Predictions of a model fitted to DFT for known or invented materials.

[ML-r²SCAN+rVV10] Na7Pu7Sn3GeBr36 (P1): distance to the next valence band = 0.030 eV
[ML-r²SCAN+rVV10] AlNbMoO7 (P21/m): distance to the next valence band = 0.006 eV
[ML-r²SCAN+rVV10] Rb2YAcSe4 (P2/m): distance to the next valence band = 0.001 eV
[ML-r²SCAN+rVV10] C₁₉H₁₈FPSe (P2₁, #4): distance to the next valence band = 0.001 eV